At the ML-r2SCAN+rVV10 with HSE06 band edges level, hexagonal Ta<sub>2</sub>GaC (0001) on a trigonal La<sub>2</sub>O<sub>3</sub> (0001) substrate (remark: this method failed a lab check) shows an n-type Schottky barrier of 1.1 eV.

According to ML-r2SCAN+rVV10, the tetragonal PbF<sub>4</sub> (001)/tetragonal GeO<sub>2</sub> (100) interface (remark: this method failed a lab check) has a work of separation per unit area of 0.5 J m⁻².

According to ML-r2SCAN+U, Fe<sub>11</sub>NbO<sub>8</sub>(BO<sub>3</sub>)<sub>4</sub> (C2/c, no. 15) has a shear modulus of 52 GPa.

According to ML-r2SCAN meta-GGA, YVCu<sub>8</sub>O<sub>8</sub> (P2<sub>1</sub>, no. 4) has an estimated electronic band gap of 0.7 eV.

At the ML-r2SCAN meta-GGA level, a neutral Bi vacancy (V<sub>Bi</sub>) in Hf<sub>4</sub>N<sub>2</sub>BiP (P-6m2, no. 187) (Bi-rich) shows a defect formation enthalpy ΔH<sub>f</sub> of 0.4 eV.

According to ML-r2SCAN+rVV10, Ta<sub>50</sub>Si<sub>11</sub>Sb<sub>7</sub>S<sub>32</sub> glass (remark: a learned potential made the glass) has an energy of formation of -0.5 eV atom⁻¹.

According to ML-r2SCAN meta-GGA, Ta<sub>43</sub>N<sub>39</sub>H<sub>18</sub> glass (density 2.465 g/cm³) (remark: a learned potential made the glass) has a static dielectric constant ε<sub>0</sub> of 17.

According to ML-r2SCAN+rVV10 with HSE06 band edges, 1L-SnSe<sub>2</sub> on a HfN (100) electrode (remark: this method failed a lab check) has an n-type Schottky barrier of 0.0 eV.

According to ML-r2SCAN+rVV10, a bilayer of VZn<sub>2</sub>Te<sub>2</sub> (remark: this method failed a lab check) has a separation energy per unit area of 0.32 J m⁻².

According to ML-r2SCAN+rVV10, a film of Pd (001) on LaInO<sub>3</sub> (001) (remark: this method failed a lab check) has an interface separation energy of 1.7 J m⁻².

At the ML-r2SCAN meta-GGA level, amorphous Co72Y28 (remark: a learned potential made the glass; the modulus is about 15% above a fully relaxed glass's) shows a modulus of elasticity in tension of 83 GPa.

At the ML-r2SCAN meta-GGA level, non-crystalline W<sub>86</sub>Si<sub>14</sub> (remark: a learned potential made the glass; the modulus is about 15% above a fully relaxed glass's) shows a modulus of elasticity in tension of 232 GPa.

According to ML-r2SCAN with HSE06 band edges, a Pt<sub>3</sub>Te<sub>4</sub> contact to AlGaN<sub>2</sub> (10-10) (remark: this method failed a lab check) has an n-type Schottky barrier of 2.3 eV.

At the ML-r2SCAN with HSE06's shift level, Si<sub>0.82</sub>Al<sub>0.18</sub>O<sub>0.71</sub>N<sub>0.8</sub> glass (remark: a learned potential made the glass; this method failed a lab check) shows an estimated E<sub>g</sub> (Tauc) of 5.2 eV.

According to ML-HSE06 hybrid DFT, a K<sub>2</sub>AgTaO<sub>4</sub>(010) slab (Fddd, no. 70) (from the bulk band edges) has an ionization potential (IP) of 5.9 eV.

At the ML-HSE06 + SOC level, the junction between In<sub>x</sub>Ga<sub>1−x</sub>As (x = 0.9375) and AlAs<sub>1−x</sub>Sb<sub>x</sub> (x = 0.9375) (substrate: GaSb(001)) (remark: this method failed a lab check) shows a CBO (AlAs<sub>0.0625</sub>Sb<sub>0.9375</sub> − In<sub>0.9375</sub>Ga<sub>0.0625</sub>As) of 1.4 eV.

According to ML-r2SCAN+rVV10 with HSE06 band edges, a native N interstitial (N<sub>i</sub>) in CH<sub>7</sub>N<sub>7</sub>O<sub>4</sub> (Pc, no. 7) (under the most favorable growth conditions for the defect) (remark: further charges may be stable) has a defect formation energy with E<sub>F</sub> halfway between the VBM and CBM of 3.2 eV.

At the ML-r2SCAN+rVV10 with HSE06 band edges level, Cu3Au(111) on LaScO3(001) (orthorhombic perovskite structure) shows an n-type Schottky barrier of 2.7 eV.

According to ML-DFT (PBEsol), Mg<sub>2</sub>Al<sub>2</sub>Si<sub>2</sub>NiPd (Pnma, no. 62) has an intrinsic resistivity at 300 K of 18 μΩ-cm.

According to ML-r2SCAN+U, Ba2FeSnO6 (Fm-3m) has a Drude plasma frequency of 2.1 eV.

At the ML-r2SCAN+rVV10 level, As<sub>21</sub>Te<sub>9</sub>Se<sub>70</sub> glass (remark: a learned potential made the glass) shows a mass density (ρ) of 4.5 g/cm³.

According to ML-DFT (PBEsol), Cu5Zr12N18 (P-62m) has an estimated electronic band gap of 0.0 eV.

At the ML-r2SCAN0 level, YSbO<sub>4</sub> (P6<sub>2</sub>22, no. 180) shows a static dielectric constant of 11.

At the ML-r2SCAN with HSE06 band edges level, an AuSb<sub>2</sub> contact to Si (111) (remark: this method failed a lab check) shows an n-type Schottky barrier of 0.6 eV.